# Learned estimates of DFT results for possibly hypothetical materials (not simulated directly)

With an ML model of a dielectric-dependent hybrid+SOC, we obtain for β-AlGaO3/β-Al0.75In0.5Ga0.75O3 on β-Al0.75In0.5Ga0.75O3(001) (remark: this method failed a lab check) an electron barrier from the first layer into the second of -0.69 eV. Calculations on glassy As53Se37Si10 with ML-HSE06 (remark: a learned potential made the glass) yield an estimated gap without tail states of 2.06 eV. Calculations on the (010) surface of Sc3CoBi (P21/m) with an ML model of the study of adsorption in HSE06 (starting from r2SCAN's structures) yield an adsorption energy of CH3 by HSE06 of -0.27 eV. Calculations on Mg3Mo/a-Al2O3 with ML-r²SCAN (remark: a learned potential made the glass) yield a unrelaxed work of separation of 1.62 J/m². Calculations on glassy Si0.84La0.11Hf0.05OxNy (N/(N+O) = 0.38) with ML-r2SCAN+rVV10 (remark: a learned potential made the glass) yield a Young's modulus of 122 GPa. Calculations on the Pd2B–4H-SiC(0001) interface with ML-r2SCAN with HSE06 band edges (remark: this method failed a lab check) yield an electron barrier of 1.57 eV. Calculations on the ScP–InP(100) interface with ML-r²SCAN yield an interface energy of 0.69 J/m². Calculations on LaGa3Co10Se18 (F-43m) with ML-r2SCAN+U and HSE06 yield a static dielectric constant of 15.5.